Machine-learning estimates, not calculations

CsS(011)/monoclinic HfZrO4(10-2) [ferroelectric hafnia (210)] interface
functional: ML-estimated r2SCAN+rVV10
ideal work of separation (W_sep): 1.01 J m-2

Cmcm ZrSi2(001) on P6/mmm YB2(10-11)
functional: ML-estimated r2SCAN+rVV10
ideal work of separation (W_sep): 2.18 J m-2

Immm CsS(010) on P-3m1 La2O3(0001)
functional: ML-estimated r2SCAN+rVV10
ideal work of separation (W_sep): 0.45 J m-2

Fm-3m ZrC(100) on I-42m Cu2WS4(001)
functional: ML-estimated r2SCAN+rVV10
remark: this method failed a lab check: work of separation
ideal work of separation (W_sep): 0.45 J m-2

Fm-3m HfC(100) on Pmn21 Ag3AsS4(010)
functional: ML-estimated r2SCAN+rVV10
remark: this method failed a lab check: work of separation
ideal work of separation (W_sep): 1.27 J m-2

Fm-3m Pt(111) on P63/mmc Pr(0001)
functional: ML-estimated r2SCAN+rVV10
ideal work of separation (W_sep): 4.5 J m-2

Ir2Si(010)/ZrMo2(110) interface
functional: ML-estimated r2SCAN+rVV10
ideal work of separation (W_sep): 5.35 J m-2

Bi4Se3(0001)/RuGa2(001) interface
functional: ML-estimated r2SCAN+rVV10
remark: this method failed a lab check: work of separation
ideal work of separation (W_sep): 1.04 J m-2

Cu2CdGeTe4(001)/CoO(100) interface
functional: ML-estimated r2SCAN+rVV10
ideal work of separation (W_sep): 0.89 J m-2

Fe(110) on SiC(110) (zinc blende structure)
functional: ML-estimated r2SCAN+rVV10
remark: this method failed its lab check
separation work: 3.86 J m-2

YbHg(100)/RuS2(100) interface
functional: ML-estimated r2SCAN+rVV10
remark: this method failed a lab check: work of separation
ideal work of separation (W_sep): 2.41 J m-2

CdSnP2(110)/CuInSe2(110) interface
functional: ML-estimated r2SCAN+rVV10
ideal work of separation (W_sep): 1.32 J m-2

ScAl3(100)/TiSe2(0001) interface
functional: ML-estimated r2SCAN+rVV10
ideal work of separation (W_sep): 1.23 J m-2

TiTc(110)/LaSn3(100) interface
functional: ML-estimated r2SCAN+rVV10
ideal work of separation (W_sep): 3 J m-2

Lu(10-11)/Ti2GaC(0001) interface
functional: ML-estimated r2SCAN+rVV10
ideal work of separation (W_sep): 3.17 J m-2

LiTl(110)/Pt2Si(101) interface
functional: ML-estimated r2SCAN+rVV10
ideal work of separation (W_sep): 2.2 J m-2

CoPt(001)/MgSc2S4(100) interface
functional: ML-estimated r2SCAN+rVV10
remark: this method failed a lab check: work of separation
ideal work of separation (W_sep): 1.96 J m-2

PrHg(110)/SrNb2O6(010) interface
functional: ML-estimated r2SCAN+rVV10
remark: this method failed a lab check: work of separation
ideal work of separation (W_sep): 1.39 J m-2

NaCl(110)/CaTiO3(100) interface
functional: ML-estimated r2SCAN+rVV10
ideal work of separation (W_sep): 0.86 J m-2

Cd(0001)/Sb2TeSe2(0001) interface
functional: ML-estimated r2SCAN+rVV10
remark: this method failed a lab check: work of separation
ideal work of separation (W_sep): 0.44 J m-2

BaWO4(001)/SiS2(010) interface
functional: ML-estimated r2SCAN+rVV10
ideal work of separation (W_sep): 0.34 J m-2

C2 Ni5Ge3(110) on P63mc ZnO(0001)A
functional: ML-estimated r2SCAN+rVV10
remark: this method failed a lab check: work of separation
ideal work of separation (W_sep): 2.4 J m-2

Ti(10-10)/Er(0001) interface
functional: ML-estimated r2SCAN+rVV10
ideal work of separation (W_sep): 3.14 J m-2

CuAl2(101)/Hf5Al3N(10-11) interface
functional: ML-estimated r2SCAN+rVV10
ideal work of separation (W_sep): 3.2 J m-2

P-43m Cu3VSe4(110) on Pnma LaInO3(100)
functional: ML-estimated r2SCAN+rVV10
ideal work of separation (W_sep): 0.93 J m-2

CoB(001)/Cu(100) interface
functional: ML-estimated r2SCAN+rVV10
ideal work of separation (W_sep): 3.71 J m-2

SiS2(010)/NaInS2(10-14) interface
functional: ML-estimated r2SCAN+rVV10
ideal work of separation (W_sep): 0.28 J m-2

Ti3InN(111)/SrMg(111) interface
functional: ML-estimated r2SCAN+rVV10
ideal work of separation (W_sep): 2.02 J m-2

PbO(100)/SrMg2N2(10-11) interface
functional: ML-estimated r2SCAN+rVV10
ideal work of separation (W_sep): 0.45 J m-2

RuAl(110) on Ta2B(101) (CuAl2 structure)
functional: ML-estimated r2SCAN+rVV10
remark: this method has passed no lab check, and failed one on pairs that react
separation work: 4.43 J m-2

HgCdO2(010)/YCuS2(100) interface
functional: ML-estimated r2SCAN+rVV10
ideal work of separation (W_sep): 1.27 J m-2

Fd-3m YNi2(111) on Pm-3m Na3OCl(110)
functional: ML-estimated r2SCAN+rVV10
remark: this method failed a lab check: work of separation
ideal work of separation (W_sep): 1.58 J m-2